Estimates for ideal, clean interfaces

With ML-estimated r2SCAN+rVV10, we obtain for Pbcn MgTe2O5(001) on P42/nmc HfO2(001) a work of separation of 0.5 J/m². Calculations on orthorhombic VB (010)/cubic CaS (100) with ML-estimated r2SCAN+rVV10 (remark: this method failed a lab check: work of separation) yield a work of separation of 1.2 J/m². With ML-estimated r2SCAN+rVV10, we obtain for Rh (111) bonded to B$_2$O$_3$ (01$\bar{1}$1) (trigonal boria type) (remark: this method failed a lab check: a work of adhesion's change between two substrates) a work of separation of 0.5 J/m². With ML-estimated r2SCAN+rVV10, we obtain for cubic Ti$_3$AlN (100)/cubic Mo$_3$Si (110) a work of separation of 3.9 J/m². Calculations on hexagonal Ta$_2$GaC (0001)/cubic SrHg (100) with ML-estimated r2SCAN+rVV10 yield a work of separation of 2.7 J/m². With ML-estimated r2SCAN+rVV10, we obtain for Im-3m Nb(100) on R-3c Cr2O3(10-11) (remark: this method failed a lab check: work of separation) a work of separation of 3.4 J/m². Calculations on orthorhombic Si$_2$N$_2$O (100)/rhombohedral LaAlO$_3$ (10$\bar{1}$1) with ML-estimated r2SCAN+rVV10 yield a work of separation of 3.7 J/m². Calculations on Pm-3m PdCu3(110) on Pnma GeS(001) with ML-estimated r2SCAN+rVV10 (remark: this method failed a lab check: work of separation) yield a work of separation of 1.6 J/m². With ML-estimated r2SCAN+rVV10, we obtain for Pm-3m HoTl(111) on P-1 Ca2V2O7(100) (remark: this method failed a lab check: work of separation) a work of separation of 1.9 J/m². With ML-estimated r2SCAN+rVV10, we obtain for hexagonal Ru (10$\bar{1}$0)/cubic ZnCr$_2$O$_4$ (100) (remark: this method failed a lab check: work of separation) a work of separation of 2.4 J/m². Calculations on rhombohedral Ba$_2$BiSbO$_6$ (11$\bar{2}$0)/tetragonal GeO$_2$ (110) with ML-estimated r2SCAN+rVV10 yield a work of separation of 1.1 J/m². With ML-estimated r2SCAN+rVV10, we obtain for P63/mmc Cd(10-11) on I-42d MgSiAs2(100) (remark: this method failed a lab check: work of separation) a work of separation of 1 J/m². Calculations on I4/mmm titanium trialuminide (112) on an I-42m copper zinc germanium sulfide (001) substrate with ML-estimated r2SCAN+rVV10 (remark: this method failed a lab check: work of separation) yield a work of separation of 1.5 J/m². Calculations on Fm-3m Co(110) on P-31c Ti3O(0001) with ML-estimated r2SCAN+rVV10 yield a work of separation of 5.6 J/m². With ML-estimated r2SCAN+rVV10, we obtain for cubic Rh (110)/cubic Cu (111) a work of separation of 3.8 J/m². With ML-estimated r2SCAN+rVV10, we obtain for F-43m BN(100) on R-3m B(01-12) a work of separation of 3.6 J/m². With ML-estimated r2SCAN+rVV10, we obtain for cubic HfIr$_3$ (100)/hexagonal MnTe (10$\bar{1}$2) (remark: this method failed a lab check: work of separation) a work of separation of 2.8 J/m². Calculations on orthorhombic ZrSi$_2$ (001)/orthorhombic Ni$_2$Si (001) with ML-estimated r2SCAN+rVV10 yield a work of separation of 3.8 J/m². Calculations on cubic Pd (100)/tetragonal AgYTe$_2$ (001) with ML-estimated r2SCAN+rVV10 (remark: this method failed a lab check: work of separation) yield a work of separation of 2.1 J/m². Calculations on cubic LuPd (110)/tetragonal Cu$_2$CdSiTe$_4$ (110) with ML-estimated r2SCAN+rVV10 (remark: this method failed a lab check: work of separation) yield a work of separation of 1.7 J/m². With ML-estimated r2SCAN+rVV10, we obtain for cubic Pt (100)/tetragonal VNi$_3$ (001) a work of separation of 5.9 J/m². With ML-estimated r2SCAN+rVV10, we obtain for tetragonal AgTaF$_6$ (001)/cubic CsPbF$_3$ (100) a work of separation of 0.7 J/m². Calculations on cubic YH$_2$ (111)/cubic HoTl (110) with ML-estimated r2SCAN+rVV10 yield a work of separation of 1.5 J/m². Calculations on cubic GaAs (100)/cubic BeTe (100) with ML-estimated r2SCAN+rVV10 yield a work of separation of 1.5 J/m². Calculations on cubic MgCu$_2$ (100)/cubic YNi$_2$ (100) with ML-estimated r2SCAN+rVV10 yield a work of separation of 3.7 J/m². With ML-estimated r2SCAN+rVV10, we obtain for cubic MgPd (111)/TiSi$_2$ (021) (Cmcm) a work of separation of 3 J/m². With ML-estimated r2SCAN+rVV10, we obtain for orthorhombic V$_2$B$_3$ (010)/tetragonal Mo$_2$N (001) a work of separation of 6.4 J/m². With ML-estimated r2SCAN+rVV10, we obtain for Pnma BaBr2(100) on Fd-3m Ge(111) a work of separation of 0.6 J/m². With ML-estimated r2SCAN+rVV10, we obtain for Fm-3m Au(111) on Pm-3m HfRu(111) a work of separation of 3.5 J/m². With ML-estimated r2SCAN+rVV10, we obtain for cubic Nb$_3$Au (111)/rhombohedral Bi$_2$Se$_3$ (0001) (remark: this method failed a lab check: work of separation) a work of separation of 2.8 J/m². Calculations on cubic Cr$_3$Si (100)/cubic Cu (111) with ML-estimated r2SCAN+rVV10 yield a work of separation of 3.7 J/m². Calculations on cubic LaRh$_2$ (110)/orthorhombic SrTa$_2$O$_6$ (100) with ML-estimated r2SCAN+rVV10 (remark: this method failed a lab check: work of separation) yield a work of separation of 1.8 J/m².